Estimates for ideal, clean interfaces

We ran ML-r2SCAN+rVV10 on Nb(110) grown on TaSi2(10-11) and found that its ideal work of separation is 4.18 J m-2. We ran ML-r2SCAN+rVV10 on SrMg2N2(0001) grown on RbHoSe2(0001) and found that its ideal work of separation is 0.2 J m-2. We ran ML-r2SCAN+rVV10 on Nb2AlC(0001) grown on Zn(0001) and found that its ideal work of separation is 3.45 J m-2. We ran ML-r2SCAN+rVV10 on Al(111) grown on NdZn(110) and found that its ideal work of separation is 2.08 J m-2. When Pm-3m LuMg(100) on Fm-3m Cu(100) is calculated with ML-r2SCAN+rVV10, the ideal work of separation is 3 J m-2. When δ-NbN(100) grown on Hf2Si(101) is calculated with ML-r2SCAN+rVV10, the ideal work of separation is 3.38 J m-2. We ran ML-r2SCAN+rVV10 on fcc Co(111) grown on Ru7B3(0001) and found that its ideal work of separation is 4.68 J m-2. When 4H SiC(0001)B grown on MgO2H2(0001) is calculated with ML-r2SCAN+rVV10, the ideal work of separation is 1.07 J m-2. When Pm-3m Ti3AlN(100) on P-62m CaAgAs(10-10) is calculated with ML-r2SCAN+rVV10 (remark: this method failed a lab check: work of separation), the ideal work of separation is 2.35 J m-2. When MnTe(10-10) grown on KErS2(10-14) is calculated with ML-r2SCAN+rVV10, the ideal work of separation is 0.29 J m-2. We ran ML-r2SCAN+rVV10 on TiAl(001) grown on NdCd(111) and found that its ideal work of separation is 2.82 J m-2. When Sb2Te(0001) grown on TaSb2(20-1) is calculated with ML-r2SCAN+rVV10, the ideal work of separation is 0.49 J m-2. When bcc W(110) grown on Ba2TiO4(10-1) is calculated with ML-r2SCAN+rVV10 (remark: this method failed a lab check: work of separation), the ideal work of separation is 1.55 J m-2. When Ta5B6(010) grown on Nb2Se(100) is calculated with ML-r2SCAN+rVV10, the ideal work of separation is 3.59 J m-2. When I41/amd ScPO4(100) on I-42m Cu2CdSnS4(103) is calculated with ML-r2SCAN+rVV10, the ideal work of separation is 0.31 J m-2. We ran ML-r2SCAN+rVV10 on hexagonal C(0001) grown on YZn(100) and found that its ideal work of separation is 1.35 J m-2. We ran ML-r2SCAN+rVV10 on TiN(100) grown on Pt2Si(101) and found that its ideal work of separation is 1.82 J m-2. When P4/mmm TaRu(101) on I-4 Ti3Ge(110) is calculated with ML-r2SCAN+rVV10, the ideal work of separation is 3.66 J m-2. When the Ce(001)–Al-terminated Ti2AlN(0001) (211 MAX type) interface is calculated with ML-r2SCAN+rVV10 (remark: this method has passed no lab check, and failed one on pairs that react), the ideal work of separation is 2.43 J m-2. When R-3c Ga2O3(01-12) on Pnma GdAlO3(100) is calculated with ML-r2SCAN+rVV10, the ideal work of separation is 1.72 J m-2. When TbAs(100) grown on RuSi(100) is calculated with ML-r2SCAN+rVV10 (remark: this method failed a lab check: work of separation), the ideal work of separation is 2.07 J m-2. When Tc(10-11) grown on Zr3GeO8(001) is calculated with ML-r2SCAN+rVV10 (remark: this method failed a lab check: work of separation), the ideal work of separation is 2.08 J m-2. When the Sc(0001)–CaTiO3(001) (orthorhombic perovskite type) interface is calculated with ML-r2SCAN+rVV10 (remark: this method failed a lab check: a work of adhesion's change between two substrates), the ideal work of separation is 2.63 J m-2. When Pm-3m NdCd(110) on Fm-3m Cu(110) is calculated with ML-r2SCAN+rVV10, the ideal work of separation is 2.61 J m-2.